# Output of a DFT surrogate for possibly hypothetical materials (not first-principles results)

With ML-HSE06+SOC, we obtain for the junction between In0.5Ga0.5Sb and In0.625Al0.375Sb grown on In0.4375Ga0.5625Sb(001) (remark: this method failed a lab check) a conduction-band offset (In0.625Al0.375Sb minus In0.5Ga0.5Sb) of 0.4 eV.